Estimates, from a fitted model

# ML-estimated melting point T_m [kelvin]; ML-estimated thermal conductivity [W/(cm K)]; ML-estimated bulk modulus [GPa]
RbGaO2 is 1670 0.0424 74
K3Fe2Br9 is 726 0.0090 15.8
KHgCl3 is 574 0.0051 20.9
HfH4 is 1181 0.147 102
Dy26In9Co8 is 1172 0.0099 61
K2BaSF5 is 865 0.0089 27.5
Pd3Yb5 is 1111 0.093 57
Sm2Pd2O7 is 1852 0.0490 190
Gd3B7 is 2531 0.227 136
Yb2Zr3 is 1334 0.087 55
Ba3(PS4)2 is 1395 0.0131 37.3
Tl6Pb2O13 is 1279 0.0224 142
Cd5Ga2 is 504 0.52 54
Sr5As4N6O30 is 1016 0.0218 49.5
Hf3Cr6Pd is 1865 0.070 158
Tm26Ir8In9 is 1539 0.059 80
TlI3 is 487 0.00444 10.3
BaIn is 1087 0.096 24.3
O0.2Tc0.8 is 1984 0.247 286
AgF7Sc2 is 1115 0.0176 78
W3Sn (Pm-3n, No. 223) is 2384 0.296 261
Li3LaF6 is 1090 0.0268 69
HgZn2S3 is 1412 0.0154 70
YSnHgPSe2 is 1094 0.0085 41.2
MoV2 is 2251 0.494 216
K2BaSe4 is 876 0.0078 21.6
BeW2Se2Br10 is 518 0.0097 11.6
Li0.8In1.2 is 734 0.380 39.8
NdO6Tl3 is 1564 0.0228 142
NaGa4Co2Sn2 is 923 0.104 81
GaOH is 669 0.0470 27.5
Tl3AsTe3 is 573 0.00374 18.0